Estimated by a model fitted to DFT

Calculations on BeTe(110) covered by tetragonal PbTiO3(100) with ML-estimated r2SCAN+rVV10 yield an interfacial work of separation of 0.6 J/m².

With ML-estimated r2SCAN+rVV10, we obtain for TlAgTe(001) covered by FeNi3(111) (remark: this method failed a lab check: work of separation) an interfacial work of separation of 1.8 J/m².

Calculations on BaGeF6(11-20) covered by HfRu(110) with ML-estimated r2SCAN+rVV10 (remark: this method failed a lab check: work of separation) yield an interfacial work of separation of 0.8 J/m².

With ML-estimated r2SCAN+rVV10, we obtain for Pm-3m YbPd(110) on F-43m BeS(110) (remark: this method failed a lab check: work of separation) an interfacial work of separation of 1.4 J/m².

With ML-estimated r2SCAN+rVV10, we obtain for NaCl(100) covered by CuAl(10-1) (remark: this method failed a lab check: work of separation) an interfacial work of separation of 0.5 J/m².

Calculations on NdAlO3(10-14) covered by Pd3B(001) with ML-estimated r2SCAN+rVV10 (remark: this method failed a lab check: work of separation) yield an interfacial work of separation of 1.6 J/m².

With ML-estimated r2SCAN+rVV10, we obtain for BaCu4S3(010) covered by IrO2(110) (remark: this method failed a lab check: work of separation) an interfacial work of separation of 1 J/m².

With ML-estimated r2SCAN+rVV10, we obtain for Pm-3m NbIr3(110) on Pnma SrSnO3(010) (remark: this method failed a lab check: work of separation) an interfacial work of separation of 3 J/m².

With ML-estimated r2SCAN+rVV10, we obtain for YbSi2(10-11) covered by TiSe2(0001) an interfacial work of separation of 0.8 J/m².

Calculations on MgGeAs2(110) covered by tetragonal BaTiO3(110) with ML-estimated r2SCAN+rVV10 yield an interfacial work of separation of 1.3 J/m².

With ML-estimated r2SCAN+rVV10, we obtain for CaCrO4(100) covered by TaRu(101) (remark: this method failed a lab check: work of separation) an interfacial work of separation of 2.7 J/m².

With ML-estimated r2SCAN+rVV10, we obtain for BaAgSb(10-10) covered by Ni(110) (remark: this method failed a lab check: work of separation) an interfacial work of separation of 1.7 J/m².